Estimates, from a fitted model

# ML-estimated a-axis length [Angstrom]
Fm3̄m AuCuNiLaPt: 4.563
P4/mbm Tm2Ni1.78In0.7Pb0.3: 8.10
F4̄3m Si₀.₈₃Ge₀.₁₇C: 4.531
Fm3̄m Sr₂LiTaO₆: 7.16
R-3 Te3Pd4: 9.56
Fm3̄m Mn₂YbAl: 6.77
P-3c1 Mg4Nb2S9: 6.160
Fm3̄m Ca₂ReAgO₆: 7.93
P42/mnm Sn0.9Ga0.1O2: 4.749
P6₃/m Na₃DyO₇F₂: 7.62
P-3m1 Li3GdP2: 4.122
R3̄ CdFe₂Sb₂(VO₄)₆: 8.65
Fm3̄m Ne₀.₉₆Br₀.₀₄: 5.496
P4/mbm Sr₄In₂Te₂Se₅: 9.58
R-3m Sm5Fe2Zn6: 6.72
I4/mmm LuFe₁.₈Co₀.₂Si₂: 3.885
P4/nmm Ba₂NiClO₃: 4.106
Pm3̄n FeRu₃: 3.495
Fm3̄m GdInO₂: 4.546
P-3m1 HoAl2Pb2: 4.494
I4/mmm Gd0.21Sm0.79Ge2Mn2: 4.347
I4̄m2 Rb₂Ge₃: 9.04
Fd3̄m Tm₀.₆₁Y₀.₃₉Al₂: 8.22
I4mm CaPtGa₃: 4.380
I4/mmm Mg₂Cu₂NiSe₂O₂: 3.721
P6₃/mcm Ti₃.₇₅₆Hf₁.₂₅₂Si₂.₃₅₂Al₀.₆₄: 7.32
Fm3̄m Na₁₃P₄O₃N₁₀: 7.47
I-42m CdCu2GeSe3.3S0.7: 5.638
F4̄3m Mo₄Pd₄GaSe₄: 9.30
F4̄3m Mg₀.₆TeHg₀.₄: 5.962
P-6 Pr2Mn3Cu9Sb7: 9.08
P6₃mc Zn₀.₉Cu₀.₁Te: 5.630